Predictions of a model fitted to DFT (not calculations)

Crystal; Method; Remark; n-type Schottky barrier height [eV]
Si(111) covered by Ag₃In, with interfacial Cl; ML-r2SCAN with HSE06 band edges; this method failed a lab check; 0.67
Ge(100) covered by ZrIr₂; ML-r2SCAN with HSE06 band edges; this method failed a lab check; 0.43
ZnTe(110) covered by YAg; ML-r2SCAN with HSE06 band edges; this method failed a lab check; 0.65
Pd2As on ZnS(001); ML-r2SCAN with HSE06 band edges; this method failed a lab check; 1.83
Y3Si5 on 6H-SiC(000-1); ML-r2SCAN with HSE06 band edges; this method failed a lab check; 1.81
Mn2Ga5 on Si(001), with segregated Ga; ML-r2SCAN with HSE06 band edges; this method failed a lab check; 0.52
AlAs(001) covered by Ni₃Ga; ML-r2SCAN with HSE06 band edges; this method failed a lab check; 0.91
Si(100) covered by V₃Pd, with interfacial B; ML-r2SCAN with HSE06 band edges; this method failed a lab check; 0.47
ZrH on Si(110), with segregated Y; ML-r2SCAN with HSE06 band edges; this method failed a lab check; 0.33
ZnO(0001) covered by PtSi; ML-r2SCAN with HSE06 band edges; this method failed a lab check; -0.55
β-Ga₂O₃(001) covered by LuSi; ML-r2SCAN with HSE06 band edges; this method failed a lab check; -0.12
AlAs(001) covered by CuGa₂; ML-r2SCAN with HSE06 band edges; this method failed a lab check; 0.96